A fitted model's guesses for real and hypothetical materials:

| Compound | Symmetry | System | Theory | Remark | Result |
|---|---|---|---|---|---|
| monoclinic SiTe₂O₈ | P2₁, no. 4 | - | ML-HSE06 | - | predicted energy gap 3.22 eV |
| Pmc21 InGaN2(010) [wurtzite (10-10)] on P-3m1 MgBr2(0001) | - | - | ML-r²SCAN+rVV10 with HSE06 band edges | - | ΔE_v (InGaN₂ relative to MgBr₂) 2.51 eV |
| orthorhombic Ca₂TaMnO₆ | Cmc2₁, no. 36 | - | ML-r2SCAN | - | shear modulus of elasticity 68 GPa |
| amorphous 82SrO·18SiO₂ | - | - | ML-r2SCAN | a learned potential made the glass | static dielectric constant 12.6 |
| gallium arsenide (110) with a zirconium carbide overlayer | - | - | ML-r2SCAN | - | interface energy per unit area 0.34 J/m2 |
| monoclinic Ba₂PdPuO₆ | P2₁, no. 4 | (001) surface | ML-r2SCAN | - | E_surf 0.86 J/m2 |
| BiGaO₃/Sr₀.₅Ca₀.₅Sn₀.₇₅Ge₀.₂₅O₃ heterostructure, (001) orientation, at the in-plane lattice constant of SrTiO₃ | - | - | an ML model of a dielectric-dependent hybrid + SOC | this method failed a lab check | ΔE_v (BiGaO₃ relative to Sr₀.₅Ca₀.₅Sn₀.₇₅Ge₀.₂₅O₃) 1.58 eV |
| a-P₀.₅₂Ta₀.₃Zr₀.₁₈O₀.₉₆₄N₀.₉₆₄ | - | - | ML-r²SCAN with HSE06's shift | a learned potential made the glass; this method failed a lab check | predicted Tauc gap 3.41 eV |
| ZrTa2Co9 | R-3m | - | ML-r2SCAN | - | ω_p 2.63 eV |
| β-Pt₂Si(10-10)/tetragonal CZTSe(001) junction | - | - | ML-r²SCAN+rVV10 | this method failed a lab check | interfacial work of separation 1.57 J/m2 |
| amorphous 65ZrO₂·35TiO₂ | - | - | ML-r2SCAN | a learned potential made the glass | static dielectric constant 25.7 |
| Ba₀.₅Pb₀.₅SnO₃/lead hafnate heterostructure, (001) orientation, at the in-plane lattice constant of YLuO₃ | - | - | an ML model of a dielectric-dependent hybrid + SOC | this method failed a lab check | ΔE_c (PbHfO₃ relative to Ba₀.₅Pb₀.₅SnO₃) 0.99 eV |